| crystal | functional | remark | mass per unit volume [g/cm^3] |
|---|---|---|---|
| glassy Al$_{0.5}$Hf$_{0.46}$Zr$_{0.04}$O$_{1.75}$ | ML-r2SCAN+rVV10 | a learned potential made the glass | 6.7 |
| melt-quenched amorphous Ni$_{0.75}$Cu$_{0.14}$Ta$_{0.11}$ | ML-r2SCAN | a learned potential made the glass | 10.5 |